Estimates, from a fitted model

# ML-estimated E_g [electron volts]; ML-estimated volume per atom [Å³ per atom]; ML-estimated static permittivity; ML-estimated Debye temperature [K]; ML-estimated elastic modulus [GPa]
AlO₂Zn, 4.11, 10.8, 9, 566, 191
Cl₇Hg₆Sb₅, 2.17, 28, 27, 134, 27.0
GaRbSe₃, 2.05, 30, 9, 164, 26.1
Rb3V2In3P2S14, 1.89, 25, 10, 210, 33.2
Ag₅F₃₁K₃Se₄, 3.63, 15.1, 5.6, 185, 20.2
NO₅Ta₂Y, 2.54, 12.1, 38, 458, 245
Ga₂.₇₅Al₀.₂₅SiAg₃Se₈, 2.24, 24, 10, 202, 48.4
CsTi₁.₁₆W₀.₈₄O₆, 3.18, 15.3, 25, 356, 126
KBC₄N₁.₁₂O₂.₈₈, 3.71, 14.0, 4.1, 298, 27.1
Br₆Rb₂Se, 2.05, 32, 9, 138, 19.9
Li₃B₀.₉₂Sc₀.₀₈S₃, 3.75, 17.9, 7.2, 344, 35.2
InH9N3Br3, 3.94, 13.6, 6.7, 230, 24.0
Cu₂CdGe₀.₁Sn₀.₉Se₄, 0.96, 24, 13, 223, 57
H₄HgO₂Rb₂Se₂, 2.33, 19.3, 9, 159, 21.7
K₀.₂Cs₀.₈Cl, 7.92, 36, 6.6, 168, 22.7
KSbTe₂, 0.50, 35, 38, 163, 33.5